# Predictions of a model fitted to DFT

With ML-r²SCAN shifted to the HSE06 gap, we obtain for GdYO2Se (space group I4mm) an onset of direct absorption at 1 per μm of 3.60 eV.

With ML-r²SCAN+rVV10 shifted to the HSE06 gap, we obtain for VF5 (space group Pnma) an onset of direct absorption at 1 per μm of 5.01 eV.

Calculations on Ag2RuCO2F6 (space group P-1) with ML-r²SCAN shifted to the HSE06 gap yield an onset of direct absorption at 1 per μm of 2.45 eV.

With ML-r²SCAN+rVV10 shifted to the HSE06 gap, we obtain for sulfur diiodide (SI$_2$) (space group R-3m, no. 166) an onset of direct absorption at 1 per μm of 2.27 eV.